formula, space group, method, result
rhombohedral WAl6O12, "R-3, #148", ML-DFT-r2SCAN, hole mass (along c) 2.84 m_e
"orthorhombic V2MoO8(010)/hexagonal CrSb(10-11), fit 4", -, ML-r²SCAN+rVV10, shortest distance across 1.88 Å